ML-r²SCAN predicts that orthorhombic MoNbGe2Sb2 (Pmma, no. 51) has a shear modulus of 87 GPa.